Crystal; Space group; Case; Functional; Result
Ca7RuO7; P4/nmm; -; ML-DFT (r2SCAN); formation energy -2.84 eV per atom
Hf3Sn; P42/n; -; ML-DFT (PBEsol); resistivity at 300 K 177 μΩ cm
Ba2Zn3Ga5; P-4m2; pair of Ga_Ba and Ba_Ga antisite defects, charge: 0; ML-DFT (r2SCAN); energy to exchange two nearby atoms 2.58 eV
Si7O4N2; P21; (001)-oriented surface; ML-DFT (r2SCAN); surface energy 1.60 J/m²
Ni3O4; C2/m; -; ML-r2SCAN+U; predicted band gap 0.43 eV
In7AlSe20; Cm; -; ML-hybrid DFT (HSE06); electronic permittivity 7.53
Ir3(TeO4)2; P21/c; (011)-oriented surface; ML-DFT (r2SCAN); surface energy 0.71 J/m²
CeAsN3; I212121; -; ML-hybrid DFT (HSE06); electronic permittivity 8.2